Estimates from a network trained on simulations for known or invented materials (not calculations)

- Cu2HgSiSe4 (Pmn21), Li on Hg's site: ML-HSE (remark: further charges may be stable) acceptor ionization energy (0/-1) 0.05 eV
- Rb4Zr3Ti9N16 (P4mm), (100) surface: ML-r²SCAN E_surf 1.04 J m-2
- iridium on an In₂AsP(001) substrate: ML-r²SCAN interfacial energy per unit area (γ_int) 0.75 J m-2
- NiP₄O₄ (Pa3̄): ML-r2SCAN+rVV10 modulus of rigidity (G) 11.4 GPa
- Ni₂In on a 4H-SiC(0001̄) substrate: ML-r2SCAN with HSE06 band edges (remark: this method failed a lab check) Schottky barrier Φ_n 1.36 eV
- Pb₂MnPdO₆ (R3̄m): ML-r2SCAN+U heat of formation -1.23 eV atom⁻¹
- TiRu on ZnS(110): ML-r²SCAN interfacial energy per unit area (γ_int) 0.93 J m-2
- Rb3K5H8 (R-3m): ML-r²SCAN (remark: without LO-TO splitting) highest-frequency Γ mode without LO–TO splitting 853 cm^-1
- lanthanum monotelluride (100) on a hexagonal molybdenum ditelluride (0001) substrate: ML-r2SCAN+rVV10 (remark: this method failed a lab check) work of separation 0.66 J m-2
- InAlSn₃N₄ (P1): ML-GGA-PBEsol electron-phonon resistivity at 300 K 30.7 μΩ-cm
- CdMg3O4 (Pmn21), (010) surface, from the bulk band edges: ML-HSE ionization potential 6.95 eV
- Pb2VS4 (Pnn2): ML-r2SCAN+rVV10 electron band mass 3.6 m₀
- amorphous Si₂₅.₇La₁₀O₅₉.₈N₄.₅: an ML model of a learned potential mass density 3.54 g/cm³
- (0001)-oriented BaYNi₄Ge₂ surface (P6̄m2): ML-r²SCAN work function Φ 1.95 eV
- CaHfGa₂Ni₂Au (P4/mmm): ML-GGA-PBEsol bulk modulus B 104 GPa
- Ca3Zn3Te2O12 (Ia-3d), C on O's site: ML-r2SCAN with HSE06 band edges (remark: further charges may be stable) (+1/0) donor level above the valence band 3.10 eV